ZnTl2F4 (P2_1) by ML-r²SCAN and r²SCAN+rVV10 => static dielectric constant ε0 18
Al2YSb3 (P6_3mc) by ML-r²SCAN+rVV10 => average linear thermal expansivity at room temperature 6 ×10⁻⁶ K⁻¹
TaGd6S12 (R-3) by ML-r²SCAN => formation energy per atom -2.0 eV/atom
Os(0001) on LaPO4(010) (monazite structure) by ML-r²SCAN+rVV10 (remark: this method failed a lab check) => work of separation 0.8 J m-2
ordered Mg0.25Cd0.5Zn0.25S (I-4), sulfur on the zinc site (S_Zn) by ML-r²SCAN+rVV10 with HSE06 band edges (remark: further charges may be stable) => (+1/0) donor level above the valence band 0.9 eV
CuZr2Si (P2_1/m) by ML-r²SCAN => ħω_p 3.3 eV
V(110) on HfC(001) (rock salt structure) by ML-r²SCAN+rVV10 (remark: this method failed a lab check) => work of separation 3.6 J m-2
ordered Sn0.75Ge0.25Pt2 (C2/m) by ML-r²SCAN => incompressibility 174 GPa
glassy Ti18.7Nb12.5O68.8 by ML-r²SCAN+rVV10 (remark: a learned potential made the glass) => tensile modulus 98 GPa
omega-Hf, dilute-limit Ag incorporation by ML-r²SCAN => enthalpy of solution from the pure element 0.5 eV
TaB2–GaSb(110) interface by ML-r²SCAN => interfacial energy γ 1.3 J m-2
AlGeF7 (P2_1/c), (10-2) face, from the bulk band edges by ML-HSE06 => valence band maximum below the vacuum level 12.1 eV
glassy Ta14.2Ti9.7Bi8.4O67.6 by ML-r²SCAN with HSE06's shift (remark: a learned potential made the glass; this method failed a lab check) => estimated Tauc gap 4.0 eV
a-Y0.7La0.3O1.5 on a GaN substrate by ML-r²SCAN with hybrid band edges (remark: a learned potential made the glass; this method failed a lab check) => conduction band offset (barrier for electrons) 1.5 eV
tetragonal W5Si3(110)/monoclinic LaNbO4(010) interface by ML-r²SCAN+rVV10 with HSE06 band edges (remark: this method failed a lab check) => n-type SBH 0.9 eV
glassy Ta17.9Al9.3Ti4.8O68.1 by ML-r²SCAN+rVV10 (remark: a learned potential made the glass) => mass density ρm 6.2 g cm⁻³